a MnSb contact to GaSb (110) was studied in ML-r2SCAN, where its interfacial energy γ equals 1.56 J m-2.

Within ML-r2SCAN+rVV10, amorphous As53Ge27Te20 (remark: a learned potential made the glass) is found to have a Young's modulus of elasticity of 32.9 GPa.

NpHg2O4 [P-1] was studied in ML-r2SCAN+U+rVV10, where its modulus of rigidity equals 20.7 GPa.

An aluminum substitutional on titanium in ordered inverse spinel TiMg2O4 was studied in ML-r2SCAN with HSE06 band edges (remark: further charges may be stable), where its ε(0/−) − Ev equals 1.37 eV.

Within ML-r2SCAN, LaReI [P-3m1] is found to have a predicted Eg of 0.00 eV.

A (001)-oriented surface of LuBa2O3Br [P4/nmm] was studied in ML-r2SCAN, where its valence band maximum below the vacuum level equals 6.29 eV.

Within ML-HSE06, Na4GdCo3O8 [R-3m] is found to have a predicted Eg of 3.46 eV.

Ag2PdSc [I4/mmm] was studied in ML-r2SCAN, where its bulk resistivity at room temperature equals 9.7 μΩ·cm.

bilayer NbF4 was studied in ML-r2SCAN+rVV10 (remark: this method failed a lab check), where its energy per unit area required to separate the layers equals 0.428 J m-2.

Within ML-HSE06, Pu7BCl12 [R3] is found to have a predicted Eg of 0.25 eV.

Within ML-r2SCAN+rVV10, hexagonal Ti2InN (0001) on trigonal SiO2 (10-10) (remark: this method failed a lab check) is found to have a work per unit area to separate the interface into two free surfaces of 3.73 J m-2.

Within ML-r2SCAN, one gallium and one gold atom with their lattice sites swapped in Al3GaAu2 [P-4m2] (charge: 0) is found to have an antisite pair formation energy (nearby sites) of 0.60 eV.

Na2La2TiS6 [Ccce] was studied in ML-r2SCAN, where its electron effective mass equals 2.32 m₀.

Ba2MoC18H18Br2F4 [P-1] was studied in ML-r2SCAN+rVV10, where its predicted Eg equals 0.80 eV.

Within ML-r2SCAN, Zr2InSiN5 [Cm] is found to have an electronic dielectric constant of 7.19.

Within ML-r2SCAN+rVV10 with HSE06 band edges, Cu vacancy in Cu3PSe2S2 [Fmm2] (in the growth that favours it most) (remark: further charges may be stable) is found to have a formation energy (EF = Eg/2) of -0.24 eV.